Approximate values: calculated results with some random noise added.

We consider As in place of Ge or Si at the interface of Si0.5Ge0.5 on Si(001) (1.69×10¹⁴ per cm²) (remark: the alloy is an ordered stand-in), for which the approximate r²SCAN energy relative to the main interface site (in place of Si, in the third atomic layer of Si) is about 0.04 eV.
As for substitutional Zn on Ge or Si sites at the Si0.5Ge0.5/Ge(001) interface (incorporated dose: 1.55x10^14 at/cm2) (remark: the alloy is an ordered stand-in), the energy relative to the main interface site (in place of Si, in the interior of Si0.5Ge0.5) with approximate r²SCAN comes out at 0.3 eV.
Applied to substitutional O on the As site at the In0.5Al0.5As/In0.5Ga0.5As(001) interface (incorporated dose: 1.44x10^14 at/cm2), approximate HSE gives the energy relative to the main interface site (in place of As, in the second atomic layer of In0.5Al0.5As) as about 0.0 eV.
The approximate r²SCAN value of the energy relative to the main interface site (in place of Ge, in the first atomic layer of Ge) for GaAs on Ge(001) with Mg incorporated on Ge sites at the interface (incorporated dose: 1.55x10^14 at/cm2) is about 0.0 eV.
This section concerns a substitutional Te impurity (Ge or Si site) at the Ge-on-Si(111) interface (incorporated dose: 1.95x10^14 at/cm2), whose energy relative to the main interface site (in place of Ge, in the first atomic layer of Ge) in approximate r²SCAN is about 0.22 eV.
Within the approximate r²SCAN approximation, the energy relative to the main interface site (as an interstitial, in the interior of Si) for the H interstitial at the interface between Si0.75Ge0.25 and the Si(110) substrate (incorporated dose: 1.19x10^14 at/cm2) (remark: the alloy is an ordered stand-in) takes the value about -0.02 eV.
Applied to Zn substituting for Ge or Si at the Si0.5Ge0.5/Si(110) heterointerface (incorporated dose: 1.19x10^14 at/cm2) (remark: the alloy is an ordered stand-in), approximate HSE gives the energy relative to the main interface site (in place of Si, in the interior of Si) as 0.55 eV.
As for substitutional P on the As site at the Al0.25Ga0.75As/GaAs(001) interface (incorporated dose: 1.56x10^14 at/cm2), the energy relative to the main interface site (in place of As, in the interior of GaAs) with approximate r²SCAN comes out at 0.0 eV.
Note that the approximate r²SCAN energy relative to the main interface site (as an interstitial, in the interface) for the Br interstitial at the interface between Si0.5Ge0.5 and the Ge(001) substrate (incorporated dose: 1.55x10^14 at/cm2) (remark: the alloy is an ordered stand-in) is 0.04 eV.
